InPO4 [I41/amd]
functional: ML-HSE06+D3
net magnetic moment: 0.000 μB/atom

Sr<sub>4</sub>Zn<sub>3</sub>Ag<sub>3</sub>Rh<sub>4</sub> [C2/m, monoclinic]
functional: ML-r2SCAN meta-GGA
elastic constant (C12): 47 GPa

BaSbS<sub>3</sub> [Pnma, orthorhombic]
functional: ML-HSE06 hybrid DFT
net magnetic moment: 0.000 μB/atom

CdSe (11-20) (P6<sub>3</sub>mc)/Ga<sub>2</sub>Te<sub>5</sub> (121) (I4/m), fit 2
functional: ML-r²SCAN+rVV10
interface dipole: -0.02 eV

chromium(VI) oxide [P4mm, tetragonal]
functional: ML-HSE06 hybrid DFT
estimated least direct gap: 3.08 eV

La<sub>2</sub>Al<sub>4</sub>CoCu [P-6m2, hexagonal]
functional: ML-r2SCAN meta-GGA
lowest plasmon: 13.2 eV

Ta<sub>4</sub>IrAs [Imm2, orthorhombic]
functional: ML-r2SCAN meta-GGA
sunlight absorbed by an opaque piece: 42.5 %

ZrNi2P2 [P-31m]
functional: ML-r2SCAN meta-GGA
interband ε2 (1.25 eV): 19.3

(11-1) CsAsS<sub>2</sub> surface [C2/m, monoclinic]
functional: ML-r²SCAN+rVV10
filled surface states above valence top: 0.160 eV

BaSr<sub>3</sub>LaZn<sub>3</sub>Ag<sub>7</sub> [I4mm, tetragonal]
functional: ML-r2SCAN meta-GGA
width of hyperbolic range: 0.000 eV

K<sub>2</sub>SrCl<sub>4</sub> [Pbam, orthorhombic]
functional: ML-r²SCAN + SOC
r2SCAN gap with the coupling: 5.75 eV

Ti4MgCu [Cmmm]
functional: ML-r2SCAN meta-GGA
highest plasma frequency: 3.38 eV